A fitted model's guesses (not calculations):

a-Ge0.08Te0.68S0.24; ML-r2SCAN+rVV10 (remark: a learned potential made the glass); density 4.98 g/cc